- CuLiO (I4/mmm, No. 139), N-on-O substitution (N_O): ML-r²SCAN with HSE06 band edges (remark: further charges may be stable) (+/0) defect level above the top of the valence band 0.0 eV
- C20H19N (P-1, No. 2), N monovacancy (V_N): ML-r²SCAN with HSE06 band edges (remark: further charges may be stable) (+/0) defect level above the top of the valence band 0.5 eV
- Lu2Si2O7 (C2/m, No. 12), Re-on-Lu substitution (Re_Lu): ML-HSE06 hybrid DFT (remark: further charges may be stable) (+/0) defect level above the top of the valence band 2.9 eV
- SnGa4O7 (Pmn21, No. 31), Sb-on-Sn substitution (Sb_Sn): ML-r²SCAN with HSE06 band edges (remark: further charges may be stable) (+/0) defect level above the top of the valence band 2.9 eV
- Y2S3 (P-1, No. 2), S monovacancy (V_S): ML-HSE06 hybrid DFT (remark: further charges may be stable) (+/0) defect level above the top of the valence band 2.7 eV
- V2Mg2O7 (C2/c, No. 15), Sc-on-Mg substitution (Sc_Mg): ML-HSE06 hybrid DFT (remark: further charges may be stable) (+/0) defect level above the top of the valence band 3.5 eV
- ZrCd7Ga14Cu3O32 (P-1), Cd on O's site: ML-DD-RSH-CAM (remark: further charges may be stable) (+/0) defect level above the top of the valence band 2.0 eV
- Al3CuAs2Te2 (P-4m2, No. 115), Hf-on-As substitution (Hf_As): ML-r²SCAN with HSE06 band edges (remark: further charges may be stable) (+/0) defect level above the top of the valence band 0.3 eV
- TlPt2Se3 (P-3m1), interstitial H: ML-DD-RSH-CAM (remark: further charges may be stable) (+/0) defect level above the top of the valence band 0.6 eV
- V3Li2O5 (P-1, No. 2), native Li interstitial (Li_i): ML-HSE06 hybrid DFT (remark: further charges may be stable) (+/0) defect level above the top of the valence band 1.5 eV
- Ni2GeO4 (Fddd, No. 70), native O interstitial (O_i): ML-r²SCAN+rVV10 with HSE06 band edges (remark: further charges may be stable) (+/0) defect level above the top of the valence band 0.8 eV
- YF3 (P4/nmm, No. 129), native Y interstitial (Y_i): ML-DD-RSH-CAM (remark: further charges may be stable) (+/0) defect level above the top of the valence band 9.0 eV
- Mg2SrSeS2 (Cmc21, No. 36), Co-on-Mg substitution (Co_Mg): ML-HSE06 hybrid DFT (remark: further charges may be stable) (+/0) defect level above the top of the valence band 0.4 eV
- Fe3(P2O7)2 (P1), N on O's site: ML-r²SCAN with HSE06 band edges (remark: further charges may be stable) (+/0) defect level above the top of the valence band 0.2 eV
- Zn2Zr3O8 (P4332), interstitial O: ML-HSE06 hybrid DFT (remark: further charges may be stable) (+/0) defect level above the top of the valence band 1.2 eV
- ordered MgSn0.5Ge0.5P2 (I-4, No. 82), Ga-on-Ge substitution (Ga_Ge): ML-r²SCAN with HSE06 band edges (remark: further charges may be stable) (+/0) defect level above the top of the valence band 0.1 eV
- GaAsO4 (P3121, No. 152), Cr-on-Ga substitution (Cr_Ga): ML-r²SCAN with HSE06 band edges (remark: further charges may be stable) (+/0) defect level above the top of the valence band 3.1 eV
- MoScAcO6 (P312, No. 149), native Ac interstitial (Ac_i): ML-r²SCAN with HSE06 band edges (remark: further charges may be stable) (+/0) defect level above the top of the valence band 3.1 eV
- CuBaSF (P1, No. 1), Cr-on-Cu substitution (Cr_Cu): ML-HSE06 hybrid DFT (remark: further charges may be stable) (+/0) defect level above the top of the valence band 1.0 eV
- GaRaON (Pca21, No. 29), Fe-on-Ga substitution (Fe_Ga): ML-HSE06 hybrid DFT (remark: further charges may be stable) (+/0) defect level above the top of the valence band 0.6 eV
- BaSO4 (Cmcm), N on O's site: ML-r²SCAN with HSE06 band edges (remark: further charges may be stable) (+/0) defect level above the top of the valence band 1.4 eV
- NiGa32As32 (R3m), Ga vacancy: ML-DD-RSH-CAM (remark: further charges may be stable) (+/0) defect level above the top of the valence band 0.3 eV
- LiAlGe (F-43m), Sb on Ge's site: ML-r²SCAN with HSE06 band edges (remark: further charges may be stable) (+/0) defect level above the top of the valence band 0.4 eV
- InGa3N4 (P-43m), N vacancy: ML-HSE06 hybrid DFT (remark: further charges may be stable) (+/0) defect level above the top of the valence band 2.1 eV
- ordered GeTe0.25Se0.75 (R3m, No. 160), F-on-Te substitution (F_Te): ML-HSE06 hybrid DFT (remark: further charges may be stable) (+/0) defect level above the top of the valence band 0.3 eV
- Ag2HgSnF8 (P2/m), interstitial F: ML-HSE06 hybrid DFT (remark: further charges may be stable) (+/0) defect level above the top of the valence band 0.4 eV
- HgAl4As4Se (R3m), Al vacancy: ML-r²SCAN+rVV10 with HSE06 band edges (remark: further charges may be stable) (+/0) defect level above the top of the valence band 0.5 eV
- Bi2BaB4O10 (P21/c, No. 14), antisite B on the Bi sublattice (B_Bi): ML-HSE06 hybrid DFT (remark: further charges may be stable) (+/0) defect level above the top of the valence band 1.0 eV
- WZnN2 (P63/mmc, No. 194), Tm-on-Zn substitution (Tm_Zn): ML-r²SCAN with HSE06 band edges (remark: further charges may be stable; 4f levels left out) (+/0) defect level above the top of the valence band 1.0 eV
- Mg3WO6 (R-3), Sm on Mg's site: ML-HSE06 hybrid DFT (remark: further charges may be stable; 4f levels left out) (+/0) defect level above the top of the valence band 3.8 eV
- MoMgCa2O6 (R3, No. 146), Re-on-Mo substitution (Re_Mo): ML-r²SCAN with HSE06 band edges (remark: further charges may be stable) (+/0) defect level above the top of the valence band 3.1 eV
- Nb2Se9 (P-1, No. 2), P-on-Se substitution (P_Se): ML-HSE06 hybrid DFT (remark: further charges may be stable) (+/0) defect level above the top of the valence band 0.1 eV